Estimates, from a fitted model

# ML-estimated bandgap [eV]; ML-estimated coefficient of linear thermal expansion [ppm/K]; ML-estimated shear modulus [GPa]
Y3OsO7: 1.4, 7.8, 82
La0.46In0.54As: 0.31, 13.0, 34.3
DyP4HO12: 7.8, 14.4, 28.7
NiBr1.5I0.5 (space group R-3m): 2.5, 23.1, 10.9
CsInO2: 3.5, 13.9, 25.8
MgTiNi1.92Pd0.08Sb2: 0.24, 12.2, 56
Ag2ZnGeS4: 2.5, 6.6, 20.4
CdSi0.94Sn0.06As2: 1.5, 5.8, 32.2
Cs11SrMn3H19: 3.2, 25.4, 8.1
La0.1Y0.9VO4: 3.7, 4.6, 49.3
Cs3ZnH4.85Ge0.15: 3.5, 27.8, 8.1
Sn0.94Al0.06S: 1.2, 15.2, 18.8
BaZnSiS4: 4.3, 13.1, 21.0
CsTmTe6Bi6S5: 0.29, 16.7, 17.3
Mo0.89W1.11Se4: 1.6, 8.4, 35.8
SrSiAl2Se6: 3.2, 11.8, 19.9
Sr7.307Zn0.7Ge2.043Bi7.949Se24: 0.8, 16.2, 19.5
Ba2GdBiSe5: 1.6, 13.4, 22.5
Ba3AgPS6: 2.8, 14.5, 20.0
Li3SbSe3: 2.0, 22.7, 13.4
RbLi0.51W1.49O6 (space group Fd-3m): 4.0, 21.7, 20.5
LiAlSiSe4: 3.4, 11.6, 18.0
Y0.95Sc0.05HO: 4.1, 11.5, 60
Sn2SbGaTe5: 0.50, 17.5, 17.1